Machine-learned estimates follow: all values approximate what the named method would give, and none is a calculation or measurement. Some random noise has been added.

The predicted binding energy for a single sulfur adatom immediately neighbouring an added hafnium atom on top of the layer in molybdenum ditelluride monolayer (remark: all defects neutral), using estimated HSE06, is 1.73 eV.
For the work of adhesion (energy per area to part the interface into relaxed surfaces, leaving the impurity where the energy is lower) for molybdenum monoboride (110) (α-MoB structure) covered first with hydrogen impurities at 8.9e14 cm⁻² and then with silver (111) (remark: this method has passed no lab check, and failed one on pairs that react), the estimated r²SCAN+rVV10 value is 1.36 J/m².
What does estimated r2SCAN give for the segregation energy (negative when the best interface site is more stable than a site inside the semiconductor) of the W_i defect placed at the NiGa-on-silicon (111) interface (remark: an idealized interface)? -3.37 eV.
Next is rhenium (0001) bonded to tungsten trioxide (010) (monoclinic tungsten trioxide structure) with 13.5 atoms of boron per square nanometre in between (remark: not checked against measurements), where estimated r2SCAN puts the interfacial work of separation (both surfaces relaxed, impurity retained by the one that binds it more strongly) at 0.5 J/m².
